Surrogate-model predictions

formula; method; remark; ideal work of separation (W_sep) [J m-2]
P21/c Co2Al9(001) on Cc Cu2GeS3(010); ML-r2SCAN+rVV10; this method failed a lab check: work of separation; 1.52
cubic TiN (100) deposited on cubic K2SnCl6 (111); ML-r2SCAN+rVV10; this method failed a lab check: work of separation; 0.65
rock-salt KF (100) deposited on cubic BaSe (100); ML-r2SCAN+rVV10; -; 0.3
Fm-3m YSe(100) on P42/mnm ZnF2(110); ML-r2SCAN+rVV10; this method failed a lab check: work of separation; 1.14
orthorhombic SrCaSi (100) deposited on SiO2 (101) (I-42d); ML-r2SCAN+rVV10; -; 2.23
hexagonal Mo2GaC (0001) deposited on cubic Ir (100); ML-r2SCAN+rVV10; -; 6.61
trigonal IrGe4 (0001) deposited on 6H SiC (0001)B; ML-r2SCAN+rVV10; this method failed a lab check: work of separation; 2.99
Pm-3m Ti3AlC(110) on P63/mmc Er(0001); ML-r2SCAN+rVV10; -; 3.37
Cmcm SrSn(010) on I41/amd MoB(001); ML-r2SCAN+rVV10; -; 1.5
monoclinic ZrTe3 (10-1) deposited on hexagonal PdTe (10-10); ML-r2SCAN+rVV10; -; 0.58
hexagonal AuSn (10-11) deposited on cubic SrTl (110); ML-r2SCAN+rVV10; -; 1.66
Fd-3m NdMg2(111) on I41/amd Sn(110); ML-r2SCAN+rVV10; -; 2.17
R-3c Ni3C(01-12) on P213 PdGa(110); ML-r2SCAN+rVV10; -; 3.83
B2 TiTc (110) deposited on δ-ZnCl2 (010); ML-r2SCAN+rVV10; this method failed a lab check: work of separation; 1.52
tetragonal Nb5Ge3 (211) deposited on trigonal NiTe2 (0001); ML-r2SCAN+rVV10; -; 1.98
sulvanite-type Cu3VSe4 (110) deposited on orthorhombic BaB2Se6 (001); ML-r2SCAN+rVV10; -; 0.5